Approximate values: calculated results with some random noise added.

In approximate r2SCAN+rVV10 with HSE06 band edges, the hole barrier from the lower sheet into the upper associated with a bilayer with PbFI on top of tin diselenide (remark: this method failed a lab check: barrier for holes) is about 0.46 eV.
The hole barrier from the lower sheet into the upper obtained with approximate r2SCAN+rVV10 with HSE06 band edges for a bilayer with MoSi$_{2}$N$_{4}$ on top of tin disulfide (remark: this method failed a lab check: barrier for holes) is -1.64 eV.
For Mo0.5W0.5Se2 on HfS2 (remark: this method failed a lab check: barrier for holes), we find the approximate r2SCAN+rVV10 with HSE06 band edges hole barrier from the lower sheet into the upper to be -1.08 eV.
According to approximate r2SCAN+rVV10 with HSE06 band edges, the hole barrier from the lower sheet into the upper for a bilayer with gallium selenide on top of bismuth selenide (remark: this method failed a lab check: barrier for holes) equals 0.40 eV.
In this work, the hole barrier from the lower sheet into the upper for a bilayer with MgPSe$_{3}$ on top of tungsten diselenide (remark: this method failed a lab check: barrier for holes) at the approximate r2SCAN+rVV10 with HSE06 band edges level is about 1.1 eV.
Entry for a bilayer with ZrSeS on top of WSSe (remark: this method failed a lab check: barrier for holes): approximate r2SCAN+rVV10 with HSE06 band edges hole barrier from the lower sheet into the upper = about 0.98 eV.
Density functional theory with approximate r2SCAN+rVV10 with HSE06 band edges puts the hole barrier from the lower sheet into the upper for a bilayer with bismuth oxychloride on top of PtSeTe (remark: this method failed a lab check: barrier for holes) at 2.97 eV.
For the hole barrier from the lower sheet into the upper for InSe on MoS2 (remark: this method failed a lab check: barrier for holes), the approximate r2SCAN+rVV10 with HSE06 band edges value is 0.1 eV.
With the approximate r2SCAN+rVV10 with HSE06 band edges functional, the hole barrier from the lower sheet into the upper for GeSe on SnSe2 (remark: unreliable, as it has next to no gap; this method failed a lab check: barrier for holes) works out to about -1.2 eV.
For a system consisting of a bilayer with boron nitride on top of In2Se3-oct (remark: this method failed a lab check: barrier for holes), the approximate r2SCAN+rVV10 with HSE06 band edges hole barrier from the lower sheet into the upper is about 0.17 eV.
For a bilayer with WTeSe on top of tungsten disulfide (remark: this method failed a lab check: barrier for holes), the hole barrier from the lower sheet into the upper at the approximate r2SCAN+rVV10 with HSE06 band edges level of theory is -0.9 eV.
With exchange and correlation described by approximate r2SCAN+rVV10 with HSE06 band edges, the hole barrier from the lower sheet into the upper for Mo0.25W0.75Se2 on SnSe2 (remark: this method failed a lab check: barrier for holes) is about -0.90 eV.
According to approximate r2SCAN+rVV10 with HSE06 band edges, the hole barrier from the lower sheet into the upper for PtTeSe on ZrSSe (remark: this method failed a lab check: barrier for holes) equals -0.12 eV.
Method: approximate r2SCAN+rVV10 with HSE06 band edges; property: hole barrier from the lower sheet into the upper; structure: a bilayer with scandium oxybromide on top of WSi$_{2}$N$_{4}$ (remark: this method failed a lab check: barrier for holes); value: 2.17 eV.
For a bilayer with GeBi$_{2}$Te$_{4}$ on top of platinum diselenide (remark: this method failed a lab check: barrier for holes), the approximate r2SCAN+rVV10 with HSE06 band edges hole barrier from the lower sheet into the upper is -0.15 eV.
